Estimates for ideal, clean interfaces

Sc2C(0001) (P-3m1) on WC(10-10) (P-6m2) | ML-estimated r2SCAN+rVV10 | work of separation: 4.65 J/m²
P6/mmm VB2(10-12) on P42/mnm SnO2(110) | ML-estimated r2SCAN+rVV10 (remark: this method failed a lab check: work of separation) | work of separation: 2.67 J/m²